ML estimates for real and hypothetical materials:

crystal  space group  system  functional  energy of formation [eV]
ScBe3C4  Cmmm  neutral carbon vacancy, C-rich  ML-r2SCAN  0.16
Cd2ZnSe2S  Cmc21  neutral sulfur vacancy, S-rich  ML-r2SCAN  3.15
Y3Sc21InGa7  P-62m  neutral Ga vacancy, Ga-rich  ML-r2SCAN  2.97
KCuN  I4/mmm  neutral N vacancy, N-rich  ML-r2SCAN  1.80
HoZrN2  P63/mmc  neutral nitrogen vacancy, N-rich  ML-r2SCAN  4.06
alpha-GaGeTe  -  neutral gallium vacancy, Ga-rich  ML-r²SCAN+rVV10  1.77
CrSe2  P63/mmc  neutral Cr vacancy, Cr-rich  ML-r²SCAN+rVV10  4.12
Sr2Pd2Ga  C2/c  neutral Ga vacancy, Ga-rich  ML-r2SCAN  2.17
La3MgSi5  Fdd2  neutral magnesium vacancy, Mg-rich  ML-r2SCAN  0.81
TaPd2Si2  I4/mmm  neutral silicon vacancy, Si-rich  ML-r2SCAN  1.46
V4CAs2N  P-3m1  neutral N vacancy, N-rich  ML-r2SCAN  2.59
YRuGa3  Pm-3m  neutral ruthenium vacancy, Ru-rich  ML-r2SCAN  1.96